Estimated by a model fitted to DFT

Crystal & Theory & Remark & Ideal work of separation [J m⁻²] \\
\hline
Pm-3m LuPd(100) on R-3c GaBO3(10-11) & ML-predicted r2SCAN+rVV10 & this method failed a lab check: work of separation & 2.8 \\
Fm-3m Pt(111) on Pnma LaFeO3(110) & ML-predicted r2SCAN+rVV10 & this method failed a lab check: work of separation & 1.4 \\
Fd-3m LaRh$_{2}$(100) on Fdd2 Sr$_{3}$As$_{4}$(110) & ML-predicted r2SCAN+rVV10 & this method failed a lab check: work of separation & 1.9 \\
P6/mmm zirconium diboride (11-20) on I4/mmm Ba$_{2}$HfS$_{4}$(001) & ML-predicted r2SCAN+rVV10 & this method failed a lab check: work of separation & 1.3 \\
P42/mnm IrO2(101) on Pnma CaSnO3(010) & ML-predicted r2SCAN+rVV10 & this method failed a lab check: work of separation & 1.7 \\
Cmcm LaRh(001) on Fm-3m barium oxide (100) & ML-predicted r2SCAN+rVV10 & this method failed a lab check: work of separation & 0.9 \\
nickel(111) on a SrVO$_{3}$(110) substrate & ML-predicted r2SCAN+rVV10 & this method has passed no lab check, and failed one on pairs that react & 1.5 \\
Pca2$_{1}$ PtGeSe(010) on Fm-3m zirconia(110) & ML-predicted r2SCAN+rVV10 & - & 0.5 \\
Sr(001) on TaN(11−20) (ε-TaN structure) & ML-predicted r2SCAN+rVV10 & this method has passed no lab check, and failed one on pairs that react & 1.9 \\
Pm-3m PrHg(111) on P6/mmm scandium diboride (10-11) & ML-predicted r2SCAN+rVV10 & - & 2.1 \\
Cmcm LaRh(010) on Fd-3m iron(II,III) oxide (100) & ML-predicted r2SCAN+rVV10 & - & 2.1 \\
C2/m TaAs2(20-1) on Fm-3m Cu(111) & ML-predicted r2SCAN+rVV10 & - & 2.4 \\
F-43m indium arsenide (110) on Fm-3m lead selenide (100) & ML-predicted r2SCAN+rVV10 & - & 0.3 \\
P6$_{3}$/mmc cobalt(0001) on Pbcm thallium fluoride (100) & ML-predicted r2SCAN+rVV10 & this method failed a lab check: work of separation & 0.9 \\
P4$_{2}$/mnm tantalum dioxide (101) on Pm-3m scandium trialuminide (111) & ML-predicted r2SCAN+rVV10 & - & 2.3 \\
Pm-3m AuZn(100) on P6$_{3}$mc beryllium oxide (10-10) & ML-predicted r2SCAN+rVV10 & this method failed a lab check: work of separation & 0.8 \\